Estimated by a model fitted to DFT

Calculations on R-3m LaSb<sub>5</sub>O<sub>12</sub>(10-14) grown on R-3m RbDyO<sub>2</sub>(10-14) with ML-estimated r2SCAN+rVV10 yield a work of separation of 1.04 J/m².
Calculations on Sr(001)/fluorite-type NiSi<sub>2</sub>(110) with ML-estimated r2SCAN+rVV10 (remark: this method has passed no lab check, and failed one on pairs that react) yield a work of separation of 1.94 J/m².
Calculations on P6/mmm YSi<sub>2</sub>(10-11) grown on Pm-3m TaIr<sub>3</sub>(110) with ML-estimated r2SCAN+rVV10 yield a work of separation of 4.33 J/m².
With ML-estimated r2SCAN+rVV10, we obtain for Pm-3m FeCo(110) grown on P4/nmm LaSF(001) (remark: this method failed a lab check: work of separation) a work of separation of 1.96 J/m².
With ML-estimated r2SCAN+rVV10, we obtain for CuZn(110)/C40-type TaSi<sub>2</sub>(0001) (remark: this method has passed no lab check, and failed one on pairs that react) a work of separation of 3.13 J/m².
Calculations on Fm-3m Al(110) on P21/c Pd7Se2(001) with ML-estimated r2SCAN+rVV10 yield a work of separation of 3.9 J/m².
With ML-estimated r2SCAN+rVV10, we obtain for Fm-3m ThN(100) grown on Ima2 Ca<sub>2</sub>Ga<sub>2</sub>O<sub>5</sub>(110) (remark: this method failed a lab check: work of separation) a work of separation of 1.88 J/m².
With ML-estimated r2SCAN+rVV10, we obtain for P4/mmm MnPt(001) on Pm-3m HoTl(110) a work of separation of 2.81 J/m².
Calculations on Pa-3 PdSb2(110) on P42/mnm SnO2(100) with ML-estimated r2SCAN+rVV10 (remark: this method failed a lab check: work of separation) yield a work of separation of 1.02 J/m².
Calculations on Fm-3m SnTe(100) grown on P2<sub>1</sub>3 RuSi(100) with ML-estimated r2SCAN+rVV10 yield a work of separation of 1.79 J/m².
With ML-estimated r2SCAN+rVV10, we obtain for F-43m ScPtSb(110) grown on P4/nmm BaHCl(001) a work of separation of 0.58 J/m².
Calculations on Fm-3m Cu(111) grown on C2/m In<sub>2</sub>Ge<sub>2</sub>O<sub>7</sub>(010) with ML-estimated r2SCAN+rVV10 (remark: this method failed a lab check: work of separation) yield a work of separation of 1.48 J/m².
With ML-estimated r2SCAN+rVV10, we obtain for I4/mcm CuAl2(110) on P63/mmc Ta2GaC(0001) a work of separation of 4.04 J/m².
Calculations on Pm-3m RbCaF<sub>3</sub>(110) grown on Fm-3m LiI(110) with ML-estimated r2SCAN+rVV10 yield a work of separation of 0.89 J/m².
Calculations on Ccce AuSn4(001) on Pm-3m PaIr3(111) with ML-estimated r2SCAN+rVV10 yield a work of separation of 2.88 J/m².
With ML-estimated r2SCAN+rVV10, we obtain for R-3m NaTmS<sub>2</sub>(10-14) grown on F-43m Li<sub>2</sub>AgSb(110) a work of separation of 0.72 J/m².